Machine-learning estimates, not calculations

According to ML-r²SCAN+rVV10, HfTe2(0001) on a GeSe(100) substrate (remark: this method failed a lab check: work of separation) has an ideal work of separation of 0.33 J/m².
At the ML-r²SCAN+rVV10 level, Nb2C(01−12) covered by CuZn(110) (remark: this method has passed no lab check, and failed one on pairs that react) shows an ideal work of separation of 3.08 J/m².
At the ML-r²SCAN+rVV10 level, Fm-3m Ca(111) on P6422 TaSi2(10-10) shows an ideal work of separation of 2.44 J/m².
According to ML-r²SCAN+rVV10, LaZn(110) on a Zr5Te4(100) substrate has an ideal work of separation of 1.13 J/m².
According to ML-r²SCAN+rVV10, Im-3m Li(111) on Pnma PdSi(101) has an ideal work of separation of 2.3 J/m².
According to ML-r²SCAN+rVV10, Ti2O3(0001) on a TaB2(10-11) substrate has an ideal work of separation of 2.06 J/m².
At the ML-r²SCAN+rVV10 level, ScAl3(110) on a ThSe(100) substrate shows an ideal work of separation of 1.47 J/m².
According to ML-r²SCAN+rVV10, Ta3N5(001) on a tetragonal HfO2(001) substrate has an ideal work of separation of 1.61 J/m².
At the ML-r²SCAN+rVV10 level, ZrW2(111) on a Pt2Si(101) substrate shows an ideal work of separation of 4.16 J/m².
At the ML-r²SCAN+rVV10 level, TaSb2(20-1) on a Nb3Te4(10-10) substrate shows an ideal work of separation of 1.35 J/m².
According to ML-r²SCAN+rVV10, Fddd TiGe2(010) on R-3m Y2C(0001) has an ideal work of separation of 2.39 J/m².
According to ML-r²SCAN+rVV10, I4/mcm Cr5B3(001) on R-3 La4Ti3O12(10-14) (remark: this method failed a lab check: work of separation) has an ideal work of separation of 1.86 J/m².